Machine-learning estimates, not calculations

crystal & method & work of separation W_sep [J m⁻²] \\
\hline
tetragonal WSi2 (110) with a trigonal Sc2C (0001) overlayer & ML-r2SCAN+rVV10 & 3.46 \\